Rough figures, taken from calculations and perturbed at random

Q: What does approximate HSE06 hybrid DFT give for the (Si_N + Hf_Si) complex in beta-silicon nitride (remark: some electrons of Hf_Si–Si_N(-3) may be the host's own; some electrons of Hf_Si(-2) may be the host's own)?
A: The binding energy Eb (energy released on pairing) for (Hf_Si–Si_N)^-3 formed from Hf_Si^-2 + Si_N^-1 is -0.32 eV.

Task: estimate the approximate HSE06 hybrid DFT result for the (Sn_Ga + Si_Ga) complex in monoclinic gallium oxide.
Answer: binding energy Eb (energy released on pairing) for neutral defects -0.05 eV

Q: What does approximate HSE06 hybrid DFT give for the (C_i + Ti_Si) complex in 4H-silicon carbide?
A: The binding energy Eb (energy released on pairing) for (Ti_Si–C_i)^-1 formed from Ti_Si^0 + C_i^-1 is 1.87 eV.

Task: estimate the approximate HSE06 hybrid DFT result for the (N_i + N_i) complex in wurtzite gallium nitride.
Answer: binding energy Eb (energy released on pairing) for (N_i–N_i)^0 formed from N_i^0 + N_i^0 1.33 eV

Q: What does approximate HSE06 hybrid DFT give for the (V_In + S_P) complex in zinc-blende indium phosphide (remark: S_P–v_In can rearrange into a lower defect; v_In can rearrange into a lower defect)?
A: The binding energy Eb (energy released on pairing) for (S_P–V_In)^0 formed from S_P^+1 + V_In^-1 is 1.18 eV.

Q: What does approximate HSE06 hybrid DFT give for Sn on Si's site next to interstitial H in α-quartz SiO2 (P3221)?
A: The binding energy Eb (energy released on pairing) for (Sn_Si–H_i)^0 formed from Sn_Si^0 + H_i^0 is 1.64 eV.

Q: What does approximate HSE06 hybrid DFT give for the (Mg_C + Mg_C) complex in cubic diamond (carbon)?
A: The binding energy Eb (energy released on pairing) for neutral defects is 2.35 eV.

Task: estimate the approximate HSE06 hybrid DFT result for F on O's site next to a vacancy of O in rutile GeO2 (P42/mnm).
Answer: binding energy Eb (energy released on pairing) for neutral defects 1.01 eV

Q: What does approximate HSE06 hybrid DFT give for the (H_i + V_O) complex in baddeleyite-type hafnium oxide?
A: The binding energy Eb (energy released on pairing) for (V_O–H_i)^+3 formed from V_O^+2 + H_i^+1 is -0.44 eV.

Task: estimate the approximate HSE06 hybrid DFT result for O on As's site next to Se on As's site in zinc-blende GaAs (F-43m) (remark: the host may rearrange around O_As–Se_As(0); the host may rearrange around O_As(-1)).
Answer: binding energy Eb (energy released on pairing) for Fermi energy at the conduction band edge 0.51 eV

Task: estimate the approximate HSE06 hybrid DFT result for C on O's site next to interstitial H in HfZrO4 (Pc) (an ordered alloy).
Answer: binding energy Eb (energy released on pairing) for (C_O–H_i)^-1 formed from C_O^-2 + H_i^+1 1.61 eV

Task: estimate the approximate HSE06 hybrid DFT result for the (Bi_Si + Al_Si) complex in diamond cubic silicon (Fd-3m, No. 227).
Answer: binding energy Eb (energy released on pairing) for neutral defects 1.84 eV

Task: estimate the approximate HSE06 hybrid DFT result for the (Si_Zr + Ge_Zr) complex in monoclinic zirconia (P21/c, No. 14).
Answer: binding energy Eb (energy released on pairing) for (Ge_Zr–Si_Zr)^+1 formed from Ge_Zr^0 + Si_Zr^+1 0.79 eV

Q: What does approximate HSE06 hybrid DFT give for the (V_B + C_As) complex in cubic boron arsenide?
A: The binding energy Eb (energy released on pairing) for Fermi energy at mid-gap is 0.41 eV.

Q: What does approximate HSE06 hybrid DFT give for the (N_O + Al_Sc) complex in bixbyite scandium oxide?
A: The binding energy Eb (energy released on pairing) for (Al_Sc–N_O)^0 formed from Al_Sc^0 + N_O^0 is 0.28 eV.

Task: estimate the approximate HSE06 hybrid DFT result for the (H_i + V_O) complex in zirconium silicate (I41/amd, No. 141).
Answer: binding energy Eb (energy released on pairing) for (V_O–H_i)^-3 formed from V_O^-2 + H_i^-1 1.12 eV

Q: What does approximate HSE06 hybrid DFT give for Hf on Al's site next to Si on Al's site in α-Al2O3 (R-3c)?
A: The binding energy Eb (energy released on pairing) for Fermi energy at mid-gap is -0.86 eV.

Task: estimate the approximate HSE06 hybrid DFT result for the (V_Be + B_Be) complex in bromellite (beryllium oxide).
Answer: binding energy Eb (energy released on pairing) for (B_Be–V_Be)^+1 formed from B_Be^+1 + V_Be^0 0.61 eV

Q: What does approximate HSE06 hybrid DFT give for a vacancy of Zn next to a vacancy of Zn in zinc-blende ZnSe (F-43m) (remark: v_Zn–v_Zn(0) can rearrange into a lower defect; the host may rearrange around v_Zn–v_Zn(0); v_Zn–v_Zn can rearrange into a lower defect)?
A: The binding energy Eb (energy released on pairing) for (V_Zn–V_Zn)^0 formed from V_Zn^0 + V_Zn^0 is 1.69 eV.

Q: What does approximate HSE06 hybrid DFT give for Be on B's site next to Be on B's site in h-BN (P63/mmc)?
A: The binding energy Eb (energy released on pairing) for (Be_B–Be_B)^-2 formed from Be_B^-1 + Be_B^-1 is -1.14 eV.

Q: What does approximate HSE06 hybrid DFT give for Sb on Si's site next to Sn on Ge's site in zinc-blende SiGe (F-43m) (an ordered alloy) (remark: Sn_Ge(0) can rearrange into a lower defect)?
A: The binding energy Eb (energy released on pairing) for neutral defects is -0.21 eV.

Q: What does approximate HSE06 hybrid DFT give for Hf on In's site next to Ti on In's site in bixbyite In2O3 (Ia-3)?
A: The binding energy Eb (energy released on pairing) for Fermi level at the host's own trapped hole's level is -0.46 eV.

Task: estimate the approximate HSE06 hybrid DFT result for B on Si's site next to N on O's site in HfSiO4 (I41/amd).
Answer: binding energy Eb (energy released on pairing) for (B_Si–N_O)^-1 formed from B_Si^-1 + N_O^0 -0.09 eV

Q: What does approximate HSE06 hybrid DFT give for the (Nb_Ti + Mg_Ti) complex in antiferrodistortive strontium titanate (remark: sensitive to the host's soft mode; the perfect host can distort, which the reference lacks)?
A: The binding energy Eb (energy released on pairing) for (Mg_Ti–Nb_Ti)^-1 formed from Mg_Ti^-2 + Nb_Ti^+1 is 0.01 eV.

Q: What does approximate HSE06 hybrid DFT give for the (Zn_i + Cu_Zn) complex in wurtzite zinc oxide (P63mc, No. 186) (remark: Cu_Zn–Zn_i(+2) has rearranged away from the named sites)?
A: The binding energy Eb (energy released on pairing) for (Cu_Zn–Zn_i)^+2 formed from Cu_Zn^0 + Zn_i^+2 is 0.85 eV.

Task: estimate the approximate HSE06 hybrid DFT result for Sc on Mg's site next to interstitial H in MgO (Fm-3m).
Answer: binding energy Eb (energy released on pairing) for (Sc_Mg–H_i)^0 formed from Sc_Mg^+1 + H_i^-1 1.17 eV

Q: What does approximate HSE06 hybrid DFT give for the (H_i + Ti_Al) complex in wurtzite aluminum nitride (P63mc, No. 186)?
A: The binding energy Eb (energy released on pairing) for (Ti_Al–H_i)^0 formed from Ti_Al^+1 + H_i^-1 is 1.41 eV.

Q: What does approximate HSE06 hybrid DFT give for the (P_Ge + B_Ge) complex in diamond-cubic germanium (Fd-3m, No. 227)?
A: The binding energy Eb (energy released on pairing) for Fermi energy at the conduction band edge is 0.19 eV.

Task: estimate the approximate HSE06 hybrid DFT result for the (N_O + Ga_Zn) complex in IGZO (P2/m, No. 10) (compositionally ordered alloy).
Answer: binding energy Eb (energy released on pairing) for Fermi energy at mid-gap 0.15 eV

Q: What does approximate HSE06 hybrid DFT give for the (H_i + V_Ti) complex in rutile titanium dioxide (P42/mnm, No. 136) (remark: sensitive to the host's soft mode)?
A: The binding energy Eb (energy released on pairing) for Fermi energy at mid-gap is 0.65 eV.

Task: estimate the approximate HSE06 hybrid DFT result for the (H_i + V_O) complex in hexagonal lanthanum oxide.
Answer: binding energy Eb (energy released on pairing) for (V_O–H_i)^-3 formed from V_O^-2 + H_i^-1 0.61 eV